Machine-learning estimates for known or invented materials.

ML-r2SCAN+rVV10 run on K₆Cu₄Bi₃O₉ (I-43m) finished: cell volume per atom = 19.0 Å³ per atom
ML-r2SCAN run on Cu12OTe8 (F-43m) finished: reflectance dip wavelength = 666 nm